A fitted model's guesses:

According to ML-r²SCAN, Zr5Ni2Al in I4/mmm, tetragonal has an elastic tensor component C12 of 89 GPa. At the ML-r²SCAN level, Ba2Sc2Sn3Se3 in I4/mmm, tetragonal shows an elastic tensor component C12 of 46 GPa.